A machine-learned model estimated all of the following values to approximate the stated functional; they are not calculations or measurements. Some random noise has been added.

Evaluating the defect-defect binding energy for wurtzite ZnO with a single Zn interstitial sitting right next to the O_i defect (remark: all defects neutral) with ML-HSE06 gives 2.74 eV.
ML-r2SCAN+rVV10 relaxed separation work (lower of the values for leaving the impurity on the film or on the substrate) for the Cu3Au(111)/IrO2(101) (rutile structure) stack with O at a dose of 9.2e14 cm^-2 between the layers (remark: this method has passed no lab check, and failed one on pairs that react): 2.24 J/m2.
With ML-r2SCAN+rVV10, the interfacial work of separation for Tl(0001) on C40-type TaSi2(10-11) with B at a dose of 8.8e14 cm^-2 where the two meet (remark: this method has passed no lab check, and failed one on pairs that react) is 0.9 J/m².
With ML-HSE06, the pairwise binding energy for the nearest-neighbour configuration of the Cl_S substitutional defect and the Be-on-Mo substitution in monolayer MoS2 (remark: all defects neutral) is about 2.3 eV.
Evaluating the pairing energy (isolated neutral defects minus neutral pair, positive if bound) for Ni at an interstitial site directly beside Sb occupying one N site in wurtzite AlN with ML-HSE06 gives 1.7 eV.
In the ML-HSE06 description of Ni at an interstitial site trapped by a complex of one vacancy and two Se on adjoining lattice sites in Si, the capture energy (drop in energy on adding one neutral interstitial to the neutral cluster) is 2.0 eV.
Here the bulk-to-interface segregation energy for C on the Si sublattice in the interfacial region of IrSi/Si(110) (remark: an idealized interface) is given by ML-r2SCAN as about 0.2 eV.
In ML-r2SCAN, the dopant segregation energy (best interface site relative to the semiconductor interior, negative if the interface is preferred) associated with an interstitial Au atom at an interface site in the Cr/Si(111) stack (remark: an idealized interface) is -2.3 eV.
[ML-r2SCAN] The segregation energy per atom (most stable interface position minus a position inside the semiconductor) for one Ni atom in an interstitial position located at the Si(001)/TaGe2 boundary (remark: an idealized interface) is -1.9 eV.
Entry for an extra O atom between lattice sites immediately neighbouring the Cl-on-Te substitution in zinc-blende ZnTe: ML-HSE06 neutral-pair binding energy = about 1.75 eV.
The ML-r2SCAN prediction for the segregation energy (negative when the best interface site is more stable than a site inside the semiconductor) of a substitutional Ga atom at the Si(110) face beneath a layer of YRh5 (relaxed from COD 1523668) (remark: an idealized interface) is about -0.9 eV.
Evaluating the interfacial segregation energy (energy at the preferred interface site, taking the semiconductor interior as zero) for the Al_i defect located at the Si(111)/NiGe boundary (remark: an idealized interface) with ML-r2SCAN gives -2.69 eV.
Modelling the interface between Bi(0001) and B-type pentoxide-type Nb2O5(111) containing S impurities at 1.4e15 cm⁻² (remark: this method failed a lab check: a work of adhesion's change between two substrates) with ML-r2SCAN+rVV10, one finds that the impurity-modified work of separation is 0.3 J/m².
For the Ce(001)/Ta2C(01-12) (anti-CdI2 structure) junction incorporating 2.7 atoms/nm² of H (remark: this method has passed no lab check, and failed one on pairs that react), ML-r2SCAN+rVV10 gives the relaxed interfacial work of separation as about 3.1 J/m².
If ML-HSE06 is used for one B atom in place of a host Al atom directly beside the Si_Al substitutional defect in rhombohedral LaAlO3, the resulting binding energy (drop in energy from two distant neutral defects to one neutral pair) is about 1.2 eV.
The value we adopt for the ML-HSE06 pair binding energy (neutral charge states, negative if unbound) of a complex of a single Sn atom replacing Si and Sc on the Ge sublattice at nearest-neighbour separation in SiGe, ordered as zinc blende (the real alloy is random) is 0.5 eV.
